Surrogate-model predictions for known or invented materials (not first-principles results).

ML-DFT-LDA predicts that trigonal indium monosulfide (#164) has a modulus of rigidity (G) of 17 GPa.
ML-r2SCAN, with HSE06's ε∞ gives Ca3Si3Bi6As4O24 (Pnma) a static k value of 16.